Surrogate-model predictions for known or invented materials.

Q: What does ML-r2SCAN+rVV10 give for CsCa6Zn2AgTe9 in C2/m?
A: The highest zone-centre LO frequency is 233 1/cm.

Q: What does ML-r2SCAN meta-GGA give for orthorhombic cesium technetium oxide CsTcO₄ in Pnma, No. 62?
A: The highest zone-centre LO frequency is 969 1/cm.

Q: What does ML-r2SCAN+U give for monoclinic lanthanum scandium rhodium oxide La₁₂ScRh₃O₂₄ in C2/c, No. 15?
A: The highest zone-centre LO frequency is 652 1/cm.

Q: What does ML-r2SCAN+U give for monoclinic strontium iron gallium oxide Sr₂FeGaO₅ in P2₁/m, No. 11?
A: The highest zone-centre LO frequency is 769 1/cm.

Q: What does ML-r2SCAN meta-GGA give for monoclinic silver manganese oxide Ag₃MnO₃ in C2/m, No. 12?
A: The highest zone-centre LO frequency is 628 1/cm.

Task: estimate the ML-r2SCAN meta-GGA result for AgAlS2 in R-3m.
Answer: highest zone-centre LO frequency 491 1/cm

Task: estimate the ML-r2SCAN+rVV10 result for Rb6AlSn3As3H8 in P21/m.
Answer: highest zone-centre LO frequency 1908 1/cm

Task: estimate the ML-r2SCAN meta-GGA result for Ca2AsPO8F2 in I4/mmm.
Answer: highest zone-centre LO frequency 1196 1/cm

Q: What does ML-r2SCAN meta-GGA give for monoclinic Au1 Bi1 Ca1 Pb2 S5 in Cm, No. 8?
A: The highest zone-centre LO frequency is 319 1/cm.

Task: estimate the ML-r2SCAN meta-GGA result for orthorhombic strontium holmium sulfide SrHo₂S₄ in Pnma, No. 62.
Answer: highest zone-centre LO frequency 345 1/cm

Q: What does ML-r2SCAN+rVV10 give for C10H12O14Tb2 in P-1?
A: The highest zone-centre LO frequency is 3589 1/cm.

Task: estimate the ML-r2SCAN+rVV10 result for orthorhombic radium zinc sulfide Ra₂ZnS₃ in Pnma, No. 62.
Answer: highest zone-centre LO frequency 306 1/cm

Task: estimate the ML-r2SCAN meta-GGA result for orthorhombic bismuth tin oxide Bi₂SnO₆ in Pna2₁, No. 33.
Answer: highest zone-centre LO frequency 688 1/cm

Task: estimate the ML-r2SCAN+rVV10 result for hexagonal barium niobium oxide BaNb₂O₄ in P6₃/mmc, No. 194.
Answer: highest zone-centre LO frequency 697 1/cm

Q: What does ML-r2SCAN meta-GGA give for triclinic strontium gallium oxide Sr₃Ga₄O₉ in P1̄, No. 2?
A: The highest zone-centre LO frequency is 778 1/cm.

Task: estimate the ML-r2SCAN meta-GGA result for Mn14NiSe7O30 in P21/c.
Answer: highest zone-centre LO frequency 786 1/cm